Compound & Theory & Specific mass [g/cc] \\
\hline
amorphous Ge25Sb14Se61 & an ML model of a learned potential & 4.6 \\
amorphous Se0.52Sb0.34Ga0.14 & an ML model of a learned potential & 5.2 \\
amorphous Ta56Sb44 oxynitride with 35% N & an ML model of a learned potential & 6.1 \\
amorphous As0.52S0.48 & an ML model of a learned potential & 3.3 \\
amorphous Si60Mg30Ti10 oxynitride with 31% N & an ML model of a learned potential & 2.8 \\
amorphous S0.74Si0.26 & an ML model of a learned potential & 1.8 \\
amorphous S0.39Ge0.3Se0.16As0.15 & an ML model of a learned potential & 3.5 \\
amorphous Si0.55Al0.3La0.15O1.77 & an ML model of a learned potential & 3.0 \\
amorphous Te0.51Ge0.41Ga0.08 & an ML model of a learned potential & 5.3 \\
amorphous Si65Sr35 oxynitride with 10% N & an ML model of a learned potential & 3.2 \\
amorphous S0.49As0.43Sb0.08 & an ML model of a learned potential & 3.4 \\
amorphous Sb82La18 oxynitride with 30% N & an ML model of a learned potential & 5.3 \\
amorphous Te0.66Se0.2Sb0.09Si0.05 & an ML model of a learned potential & 5.4 \\
amorphous Sb33Ge8Se59 & an ML model of a learned potential & 5.0 \\
amorphous magnesium silicon tantalum yttrium oxynitride (Si/(Mg+Si+Ta+Y) = 0.41, Ta/(Mg+Si+Ta+Y) = 0.1, Y/(Mg+Si+Ta+Y) = 0.08, N/(N+O) = 0.12) & an ML model of a learned potential & 3.7 \\
amorphous Si0.86Ti0.14Ox & an ML model of a learned potential & 2.3 \\